# Predictions of a model fitted to DFT for known or invented materials (not simulated directly)

ML-HSE06 run on monoclinic LaMgO6SrTa in Pc, no. 7, Sm incorporated on the Sr sublattice (remark: further charges may be stable; 4f levels left out) finished: donor level (+1/0) above Ev = 5.01 eV
ML-HSE06 run on La2ZnTiO6 in P21/c, interstitial Na (remark: further charges may be stable) finished: donor level (+1/0) above Ev = 4.00 eV
ML-HSE06 run on orthorhombic BaMgO2 in Cmcm, no. 63, Cr incorporated on the Mg sublattice (remark: further charges may be stable) finished: donor level (+1/0) above Ev = 3.40 eV
ML-HSE06 run on monoclinic IK3O6Rb2 in C2/m, no. 12, C incorporated on the O sublattice (remark: further charges may be stable) finished: donor level (+1/0) above Ev = 2.46 eV
ML-r²SCAN with HSE06 band edges run on monoclinic Al3GaP12Sr12 in C2/m, no. 12, antisite Al on the Sr sublattice (remark: further charges may be stable) finished: donor level (+1/0) above Ev = 1.40 eV
ML-r²SCAN+rVV10 with HSE06 band edges run on monoclinic As2S2Se in Cc, no. 9, antisite S on the As sublattice (remark: further charges may be stable) finished: donor level (+1/0) above Ev = 0.72 eV
ML-r²SCAN with HSE06 band edges run on orthorhombic AlS6Y3 in Cmc21, no. 36, vanadium incorporated on the Al sublattice (remark: further charges may be stable) finished: donor level (+1/0) above Ev = 1.05 eV
ML-r²SCAN with HSE06 band edges run on hexagonal CoCrO2 in P63/mmc, no. 194, Si incorporated on the Cr sublattice (remark: further charges may be stable) finished: donor level (+1/0) above Ev = 2.09 eV
ML-HSE06 run on orthorhombic Cd4SSe3 in Pmn21, no. 31, F incorporated on the S sublattice (remark: further charges may be stable) finished: donor level (+1/0) above Ev = 1.73 eV
ML-HSE06 run on KScCr2O8 in P-3m1, interstitial K (remark: further charges may be stable) finished: donor level (+1/0) above Ev = 2.92 eV
ML-HSE06 run on Fr2Rb3Nb5W10O45 in P21, interstitial O (remark: further charges may be stable) finished: donor level (+1/0) above Ev = 1.68 eV
ML-HSE06 run on cubic aluminum nitride in Fm-3m, no. 225, C incorporated on the N sublattice (remark: further charges may be stable) finished: donor level (+1/0) above Ev = 0.51 eV
ML-HSE06 run on Bi2Te2S in R-3m, interstitial H (remark: further charges may be stable) finished: donor level (+1/0) above Ev = 0.72 eV
ML-r²SCAN with HSE06 band edges run on rhombohedral CdGa4P4S in R3m, no. 160, Si incorporated on the Ga sublattice (remark: further charges may be stable) finished: donor level (+1/0) above Ev = 2.31 eV
ML-DD-RSH-CAM run on monoclinic Ca4O5Sr in C2/m, no. 12, Li incorporated on the Sr sublattice (remark: further charges may be stable) finished: donor level (+1/0) above Ev = 1.20 eV
ML-HSE06 run on tetragonal F12Hf2O19W7 in I4, no. 79, antisite O on the F sublattice (remark: further charges may be stable) finished: donor level (+1/0) above Ev = 1.07 eV
ML-r²SCAN with HSE06 band edges run on triclinic magnesium pyrovanadate in P-1, no. 2, native Mg interstitial (remark: further charges may be stable) finished: donor level (+1/0) above Ev = 3.34 eV
ML-r²SCAN with HSE06 band edges run on TiSn7O16 in Immm, interstitial H (remark: further charges may be stable) finished: donor level (+1/0) above Ev = 3.02 eV
ML-HSE06 run on tetragonal tin dioxide in P42/mnm, no. 136, Ni incorporated on the Sn sublattice (remark: further charges may be stable) finished: donor level (+1/0) above Ev = 0.24 eV
ML-HSE06 run on WSeS in R3m, Br on S's site (remark: further charges may be stable) finished: donor level (+1/0) above Ev = 1.25 eV
ML-r²SCAN with HSE06 band edges run on monoclinic CuIrS2 in P21/m, no. 11, F incorporated on the S sublattice (remark: further charges may be stable) finished: donor level (+1/0) above Ev = 1.22 eV
ML-DD-RSH-CAM run on RbVWO6 in Cc, interstitial H (remark: further charges may be stable) finished: donor level (+1/0) above Ev = 2.84 eV
ML-r²SCAN with HSE06 band edges run on Mg2GeSe4 in Pnma, Ge vacancy (remark: further charges may be stable) finished: donor level (+1/0) above Ev = 1.19 eV
ML-DD-RSH-CAM run on monoclinic BiIn2Mg3Sb3Si4 in Cc, no. 9, interstitial H atom (remark: further charges may be stable) finished: donor level (+1/0) above Ev = 0.58 eV